Estimates, from a fitted model

For each compound: ML-estimated Debye temperature [K]; ML-estimated bulk modulus [GPa]; ML-estimated Young modulus [GPa]; ML-estimated formation enthalpy [eV/atom]; ML-estimated T_m [K]
Ru2Cd3O7: 380 180 140 -1.3 1470
PScSb: 335 77 115 -0.9 1333
LaCu0.9215Ag0.0485Sb2 [P4/nmm]: 235 73 78 -0.80 1427
Ni4Al8Yb: 486 130 194 -0.55 1524
TeRu [#194]: 283 130 147 -0.25 1645
Cu4AlDy: 335 110 138 -0.33 1275
Sr0.92La0.08: 141 13 14.8 -0.01 958
Fe5Co3: 475 180 216 -0.11 1753
RbCOP: 182 15 18.7 -0.9 665
Ca3Nb3Rh: 238 64 67 -0.09 1175
Br2ScSn: 191 28 36.5 -1.4 936
Pt2FeTe2: 182 71 74 -0.27 1249
SnPd2Nb [#225]: 172 160 98 -0.47 1631
Co3SrO4 [#190]: 375 100 118 -1.7 1660
IrVTiNbAs: 329 190 228 -0.72 1912
Ba10Al9Zn2P17: 298 51 76 -1.1 1677